Rough figures, taken from calculations and perturbed at random

Vacancy-mediated F diffusion in Al2O3 (space group R-3c) (corundum, on O's site, paired with a vacancy of O, charge +3) was studied in approximate r2SCAN (remark: The guest and the vacancy have formal charges of one sign, so they may repel, and be kept together only by the definition), where its migration enthalpy (in all three dimensions) equals 1.95 eV.
The Ge_Y-Si_Y pair in C-type Y2O3 was studied in approximate HSE06, where its binding energy (Fermi level at mid-gap) equals 0.73 eV.
Within approximate HSE06, one P atom in place of a host C atom and one Be atom in place of a host C atom on neighbouring sites in diamond (C) is found to have a pair binding energy for a Fermi level at the conduction band's bottom of 1.51 eV.
A nearest-neighbor pair of Pt at a Si site and an Al_Si substitution in silicon was studied in approximate HSE06, where its +1/0 level, VBM-referenced equals 0.69 eV.